Estimates from a network trained on simulations for possibly hypothetical materials:

ML-GGA-PBEsol gives the Pd-Cu-Zn compound Pd2CuZn3 (No. 123) a bulk modulus K of 158 GPa. ML-r²SCAN+U gives barium indium chromium fluoride (BaInCrF6) (No. 156) a formation energy from the elements of -3.20 eV per atom. ML-r²SCAN predicts that NaEuIrH6 (F-43m) has a formation energy from the elements of -0.60 eV per atom. ML-r²SCAN+rVV10 predicts that the IrTe2/1L-Bi2Se3 junction has a work of separation without relaxation of 0.29 J/m². ML-r²SCAN predicts that the (321) face of barium silver phosphide (BaAg2P2) (No. 139) has a specific surface energy of 0.60 J/m². ML-r²SCAN+rVV10 with HSE06 band edges predicts that a substitutional nitrogen impurity at the sulfur site in titanium sulfide (TiS3) (No. 11) (remark: further charges may be stable) has an ε(0/−1) − Ev of 0.52 eV. ML-r²SCAN predicts that a NbCr2/CdS (000-1) Schottky junction has an interfacial energy per unit area (γ_int) of 0.09 J/m². ML-HSE gives Cr on Ti's site in Ti3GeO8 (C222) (remark: further charges may be stable) an ε(+1/0) − Ev of 1.18 eV.